Values estimated by a neural network for materials that may not exist

RbVTeO6 [Ima2, #46] / ML-r2SCAN+U (remark: without LO-TO splitting) / highest phonon wavenumber at q = 0 (without LO–TO splitting): 883 cm^-1
MnV2O5 [Cmcm, #63] / ML-DFT (r2SCAN) (remark: without LO-TO splitting) / highest phonon wavenumber at q = 0 (without LO–TO splitting): 782 cm^-1
C3Pt2O6 [C2/c, #15] / ML-DFT (r2SCAN) (remark: without LO-TO splitting) / highest phonon wavenumber at q = 0 (without LO–TO splitting): 1795 cm^-1
Ba3IrO5 [C2/m] / ML-r2SCANh (remark: without LO-TO splitting) / highest phonon wavenumber at q = 0 (without LO–TO splitting): 709 cm^-1
RbCu(SO4)2 [P-1, #2] / ML-DFT (r2SCAN) (remark: without LO-TO splitting) / highest phonon wavenumber at q = 0 (without LO–TO splitting): 1244 cm^-1
Sr6Al3FeO12 [C2, #5] / ML-r2SCAN+U (remark: without LO-TO splitting) / highest phonon wavenumber at q = 0 (without LO–TO splitting): 844 cm^-1
BiTiTaO6 [P1] / ML-hybrid DFT (HSE06) (remark: without LO-TO splitting) / highest phonon wavenumber at q = 0 (without LO–TO splitting): 874 cm^-1
Ca3(PO4)2 [R-3m, #166] / ML-DFT (r2SCAN) (remark: without LO-TO splitting) / highest phonon wavenumber at q = 0 (without LO–TO splitting): 1080 cm^-1
AlCuAsPS6 [R3, #146] / ML-DFT (r2SCAN) (remark: without LO-TO splitting) / highest phonon wavenumber at q = 0 (without LO–TO splitting): 540 cm^-1
Cs4CuMo3O12 [Cc, #9] / ML-r2SCAN+U (remark: without LO-TO splitting) / highest phonon wavenumber at q = 0 (without LO–TO splitting): 962 cm^-1
Li2ZnSiSe4 [Pc] / ML-DFT (r2SCAN) (remark: without LO-TO splitting) / highest phonon wavenumber at q = 0 (without LO–TO splitting): 445 cm^-1
CaHgZn2Te4 [I-42m, #121] / ML-HSEsol (remark: without LO-TO splitting) / highest phonon wavenumber at q = 0 (without LO–TO splitting): 217 cm^-1